According to ML-r²SCAN+rVV10, non-crystalline Si0.35B0.29Al0.2Sr0.16O1.595 (remark: a learned potential made the glass) has a Young's modulus of 57 GPa.
At the ML-DFT-HSE06 level, Lu12CoTa3O28 (lutetium cobalt tantalum oxide) in P1, No. 1 shows a high-frequency dielectric constant of 4.58.
According to ML-r²SCAN+rVV10, Ag2GeS3 (110) covered by YSe (100) (remark: this method failed a lab check) has a work of separation (WoS) of 1.55 J/m².
According to ML-DFT-PBEsol, CsNaTiF6 (cesium sodium titanium fluoride) in I4/mmm, No. 139 has an estimated energy band gap of 4.72 eV.
At the ML-r²SCAN+rVV10 with HSE06 band edges level, Ir(111) on CaTiO3(001) (orthorhombic perovskite structure) shows an electron barrier height of 0.57 eV.
According to ML-r²SCAN+rVV10, Bi (0001) on B-terminated aluminium diboride-structured TiB2 (0001) (remark: this method failed a lab check) has an interfacial cleavage energy of 1.45 J/m².
At the ML-r²SCAN+U level, Au12Ni4Ba3C3O6 in P3, No. 143 shows a shear modulus of 22.8 GPa.
At the ML-r²SCAN+rVV10 with HSE06 band edges level, monolayer SnS2 on Ru(11-20) (remark: this method failed a lab check) shows an electron barrier height of 0.73 eV.
At the ML-r²SCAN, averaged at 300 K level, ZnCu2SiSe2S2 in C2, No. 5 shows an average hole effective mass of 0.89 m0.
At the ML-DFT-PBEsol level, Cd8Zn23CoS32 (cadmium zinc cobalt sulfide) in P-42m, No. 111 shows a shear modulus of 27.3 GPa.
According to an ML model of a learned potential, non-crystalline As6Ge12S20Se45Si17 has a density ρ of 3.13 g/cm3.
According to ML-DFT-r2SCAN, the (010) surface plane of SrGe6N8 in Imm2, No. 44 (from the bulk band edges) has a VBM depth below vacuum of 6.04 eV.
At the ML-r²SCAN+rVV10 level, NaLiInBr3 (sodium lithium indium bromide) in P2_1/m, No. 11 shows an effective mass of holes of 2.63 m0.
According to ML-HSEsol, SnSe (tin selenide) in P6_3mc, No. 186 (remark: without LO-TO splitting) has a top zone-centre optical mode of 186 cm⁻¹.
According to ML-r²SCAN+rVV10, NbAu2 (11-20) covered by InF3 (01-12) (remark: this method failed a lab check) has a work of separation (WoS) of 1.74 J/m².
According to ML-DFT-r2SCAN, the (001) surface plane of Zn2AcPN4 in I-42m, No. 121 (from the bulk band edges) has a VBM depth below vacuum of 3.38 eV.
According to ML-r²SCAN+rVV10 with HSE06 band edges, a film of Ta4AlC3 (0001) on PbTe (110) (remark: this method failed a lab check) has an electron barrier height of -0.31 eV.
At the ML-DFT-r2SCAN level, amorphous Mo41W38Al21 (remark: a learned potential made the glass) shows a density ρ of 12.03 g/cm3.
According to ML-HSE06+SOC, AlP0.0625Sb0.9375/In0.9375Al0.0625As on In0.9375Al0.0625As(001) (remark: this method failed a lab check) has a VBO (first layer relative to the second layer) of 0.23 eV.
At the ML-RPBE level, the (0001) surface plane of NiZnP2 (nickel zinc phosphide) in P-3m1, No. 164 shows a RPBE adsorption energy of O of 0.61 eV.
At the ML-DFT-r2SCAN level, cubic Gd2Ge2O7 shows a CBM effective mass of 0.38 m0.
According to ML-r²SCAN with HSE06 band edges, the AlGaSb2 (110)/Ca5Ag3 interface (remark: this method failed a lab check) has an electron barrier height of 0.25 eV.
According to ML-DFT-r2SCAN, KHfF5 in P212121 has an effective mass of holes of 25.4 m0.
At the ML-r²SCAN+rVV10 with HSE06 band edges level, a film of YCu5 (10-10) on rhombohedral LaAlO3 (10-14) (remark: this method failed a lab check) shows an electron barrier height of 0.95 eV.
At the ML-DFT-r2SCAN level, Sr2Nd2O5 (strontium neodymium oxide) in P2_1/m, No. 11 (T = 300 K) shows a lattice thermal conductivity without isotope scattering of 3.5 W m-1 K-1.
At the ML-r²SCAN and r²SCAN+rVV10 level, BaNaAsTe3 in P-3, No. 147 shows a total (electronic + ionic) dielectric constant of 12.6.
At the ML-HSE06+SOC level, the GaAs–GaP heterointerface grown on GaP(001) (remark: this method failed a lab check) shows a CBO (second layer relative to the first layer) of 0.07 eV.
According to ML-DFT-r2SCAN, Pd3AuP8 (palladium gold phosphide) in R-3, No. 148 has a bulk modulus of 145 GPa.
At the ML-DFT-r2SCAN level, TaPtTe (tantalum platinum telluride) in Cmcm, No. 63 shows a resistivity ρ at 300 K of 65 uOhm cm.
According to ML-r²SCAN+rVV10 with HSE06 band edges, the BeAl2O4 (101)/LaFeO3 (110) interface has a VBO (film relative to the substrate) of -1.07 eV.
According to ML-DFT-r2SCAN, Co3Be2P2 in F-43m has a ΔEf of -0.31 eV per atom.
According to ML-r²SCAN+rVV10, t-HfO2 (101) covered by CaGeN2 (001) (remark: this method failed a lab check) has a work of separation (WoS) of 1.95 J/m².